Formula & Theory & Remark & Total dielectric constant (electronic + ionic) \\
\hline
amorphous Ga57Hf43 oxynitride with 47% N & ML-r2SCAN meta-GGA & a learned potential made the glass & 18 \\
In$_{19.5}$Ga$_{14.5}$Mg$_{4.1}$Zn$_{3.3}$O$_{58.5}$ glass & ML-r2SCAN meta-GGA & a learned potential made the glass & 14 \\
amorphous Ta56B44 oxide & ML-r2SCAN meta-GGA & a learned potential made the glass & 12 \\
amorphous Ni87Zr13 oxide & ML-r2SCAN meta-GGA & a learned potential made the glass & 14 \\
amorphous Nb70Ti30 oxide & ML-r2SCAN meta-GGA & a learned potential made the glass & 27 \\
amorphous Hf58As42 oxide & ML-r2SCAN meta-GGA & a learned potential made the glass & 13 \\
Zn$_{19.9}$Sn$_{12.4}$In$_{9.1}$O$_{58.5}$ glass & ML-r2SCAN meta-GGA & a learned potential made the glass & 15 \\
amorphous Nb75Cu13Bi12 oxide & ML-r2SCAN meta-GGA & a learned potential made the glass & 25 \\
Te$_{16.6}$Pb$_{10.1}$Bi$_{7.4}$La$_{4.6}$O$_{61.3}$ glass & ML-r2SCAN meta-GGA & a learned potential made the glass & 20 \\
Hf$_{25.1}$Al$_{17.4}$O$_{20.1}$N$_{37.4}$ glass & ML-r2SCAN meta-GGA & a learned potential made the glass & 19 \\
La$_{23.4}$Ba$_{20.8}$O$_{55.8}$ glass & ML-r2SCAN meta-GGA & a learned potential made the glass & 21 \\
W$_{15.9}$Ta$_{8.1}$Sr$_{3.9}$O$_{72}$ glass & ML-r2SCAN meta-GGA & a learned potential made the glass & 12 \\
Zn$_{20.4}$Ga$_{14.5}$Si$_{7.7}$O$_{57.4}$ glass & ML-r2SCAN meta-GGA & a learned potential made the glass & 10 \\
La$_{24.8}$Bi$_{15.2}$O$_{60}$ glass & ML-r2SCAN meta-GGA & a learned potential made the glass & 23 \\
Si$_{31.4}$B$_{6}$O$_{44.5}$N$_{18.2}$ glass & ML-r2SCAN meta-GGA & a learned potential made the glass & 4.7 \\
Zr$_{16.6}$Si$_{14.5}$Y$_{2.7}$O$_{66.2}$ glass & ML-r2SCAN meta-GGA & a learned potential made the glass & 12 \\
SiBNO glass (atomic ratio Si:B:N:O = 19:53:13:15, density 2.362 g/cm³) & ML-r2SCAN meta-GGA & a learned potential made the glass & 13 \\
Si$_{15.3}$Ta$_{8.3}$Zr$_{8.3}$O$_{68.1}$ glass & ML-r2SCAN meta-GGA & a learned potential made the glass & 10 \\
amorphous Ti65La23Bi12 oxide & ML-r2SCAN meta-GGA & a learned potential made the glass & 29 \\
Si$_{18.2}$Ca$_{11.6}$Al$_{8.9}$O$_{61.3}$ glass & ML-r2SCAN meta-GGA & a learned potential made the glass & 7.5 \\
AsSeS glass (atomic ratio As:Se:S = 10:83:7) & ML-r2SCAN meta-GGA & a learned potential made the glass & 8 \\
GeSiTeSe glass (atomic ratio Ge:Si:Te:Se = 58:10:16:16) & ML-r2SCAN meta-GGA & a learned potential made the glass & 21 \\
Hf$_{20.2}$Al$_{19.4}$O$_{41.6}$N$_{18.7}$ glass & ML-r2SCAN meta-GGA & a learned potential made the glass & 16 \\
Hf$_{20.3}$W$_{7}$Ba$_{2.2}$Ti$_{2.2}$O$_{68.3}$ glass & ML-r2SCAN meta-GGA & a learned potential made the glass & 16 \\